Compound; Functional; Remark; Formation energy per atom [eV per atom]
non-crystalline Te92Sn8; ML-r²SCAN+rVV10; a learned potential made the glass; 0.09
non-crystalline In2O3-Ga2O3-SnO2-ZnO (molar ratio 45.7:11.8:22:20.5); ML-r²SCAN+rVV10; a learned potential made the glass; -1.79
amorphous Cu68Ba13Te12B7 oxide; ML-r²SCAN+rVV10; a learned potential made the glass; -1.54
non-crystalline Se74S12Te8Ge6; ML-r²SCAN+rVV10; a learned potential made the glass; 0.06
non-crystalline N31Si25Cu23Al21; ML-r2SCAN meta-GGA; a learned potential made the glass; -0.73
non-crystalline SrO-Al2O3-Y2O3-Ta2O5 (molar ratio 50.7:24.6:15.7:9); ML-r²SCAN+rVV10; a learned potential made the glass; -3.38
amorphous Sn67Ge27Al6 oxide; ML-r²SCAN+rVV10; a learned potential made the glass; -1.78
non-crystalline Al2O3-HfO2 (molar ratio 48.1:51.9); ML-r²SCAN+rVV10; a learned potential made the glass; -3.42